Estimates for ideal, clean interfaces

Im-3m W(111) on P4/nmm WO3(001); estimated r2SCAN+rVV10 (remark: this method failed a lab check: work of separation); work of separation 1.7 J/m²
orthorhombic InGaN2(100) [wurtzite (11-20)] on a tetragonal ZnIn2Se4(001) substrate; estimated r2SCAN+rVV10; work of separation 1.5 J/m²